Machine-learning estimates, not calculations

Compound  Method  Remark  Work of separation [J/m²]
P63/mmc ScTe(10-13) on P-6m2 MoP(0001)  surrogate r²SCAN+rVV10  -  2.98
CuZn (110)/B-terminated ZrB2 (0001) (aluminium diboride structure) interface  surrogate r²SCAN+rVV10  this method has passed no lab check, and failed one on pairs that react  3.66
Im-3m Na(100) on Fm-3m ScAs(100)  surrogate r²SCAN+rVV10  -  0.67
film of WB2 (0001) (P6_3/mmc) on Na2S (111) (Fm-3m)  surrogate r²SCAN+rVV10  this method failed a lab check: work of separation  1.09
film of YbIn (111) (Pm-3m) on Nb2AlC (0001) (P6_3/mmc)  surrogate r²SCAN+rVV10  -  3.03
film of RbI (110) (Fm-3m) on ZrO2 (110) (Pca2_1)  surrogate r²SCAN+rVV10  -  0.68
film of ZnSiN2 (010) (Pna2_1) on HfO2 (10-1) (P2_1/c)  surrogate r²SCAN+rVV10  -  1.86
film of Al (100) (Fm-3m) on SiO2 (10-10) (P3_221)  surrogate r²SCAN+rVV10  this method failed a lab check: work of separation  2.34
Pd(001) on Cu2O(111) (cuprite structure)  surrogate r²SCAN+rVV10  this method failed a lab check: a work of adhesion's change between two substrates  2.25
film of NiGe (001) (Pnma) on Na2HgO2 (001) (I4/mmm)  surrogate r²SCAN+rVV10  this method failed a lab check: work of separation  0.62
film of PbSe (100) (Fm-3m) on Mg2Ge (110) (Fm-3m)  surrogate r²SCAN+rVV10  -  1.15
film of Ni3Sn4 (001) (C2/m) on Cr2AlC (0001) (P6_3/mmc)  surrogate r²SCAN+rVV10  -  3.64
film of Co (0001) (P6_3/mmc) on AcOCl (001) (P4/nmm)  surrogate r²SCAN+rVV10  this method failed a lab check: work of separation  0.58
film of SrPd2 (111) (Fd-3m) on SrNiF6 (11-20) (R-3m)  surrogate r²SCAN+rVV10  this method failed a lab check: work of separation  3.29
film of Au (111) (Fm-3m) on Cd (0001) (P6_3/mmc)  surrogate r²SCAN+rVV10  -  2
film of ZrS (001) (P4/nmm) on YCu5 (10-10) (P6/mmm)  surrogate r²SCAN+rVV10  -  1.46
film of NbAu2 (11-20) (P6/mmm) on MoN (10-10) (P6_3mc)  surrogate r²SCAN+rVV10  -  3.39
R-3m Bi4Se3(0001) on Pnma Pt3Ge2(001)  surrogate r²SCAN+rVV10  -  0.86
film of MoO3 (100) (Pnma) on BaTiO3 (010) (Amm2)  surrogate r²SCAN+rVV10  -  0.43
P21/m ZrTe3(001) on Pnma P2O5(100)  surrogate r²SCAN+rVV10  this method failed a lab check: work of separation  0.19
film of NiSi2 (110) (Fm-3m) on Pt (100) (Fm-3m)  surrogate r²SCAN+rVV10  -  4.49
film of GeO2 (01-11) (P3_121) on Ba2HfS4 (001) (I4/mmm)  surrogate r²SCAN+rVV10  -  1.29
film of Pd2Ge (11-21) (P-62m) on K3As (0001) (P6_3/mmc)  surrogate r²SCAN+rVV10  this method failed a lab check: work of separation  0.99
film of CoB (001) (Pnma) on Ni3Sn4 (100) (C2/m)  surrogate r²SCAN+rVV10  -  4.03
film of Ir (100) (Fm-3m) on Cs2PtC2 (10-10) (P-3m1)  surrogate r²SCAN+rVV10  this method failed a lab check: work of separation  0.97
film of K (100) (Im-3m) on GaN (11-20) (P6_3mc)  surrogate r²SCAN+rVV10  this method failed a lab check: work of separation  0.82
In(101) on Ti-ended CaTiO3(010) (orthorhombic perovskite structure)  surrogate r²SCAN+rVV10  this method failed a lab check: a work of adhesion's change between two substrates  0.61
film of MoP (0001) (P-6m2) on Cu3Al (001) (Pmmn)  surrogate r²SCAN+rVV10  -  3.94
Pmmn Cu3Al(001) on P-3m1 Sc2C(01-11)  surrogate r²SCAN+rVV10  -  2.56
film of Sb (0001) (R-3m) on TaIrTe4 (001) (Pmn2_1)  surrogate r²SCAN+rVV10  -  0.31
Immm V3B4(001) on I4/mmm In(110)  surrogate r²SCAN+rVV10  -  3.15
Fd-3m LuRh2(110) on Fd-3m YNi2(110)  surrogate r²SCAN+rVV10  -  4.84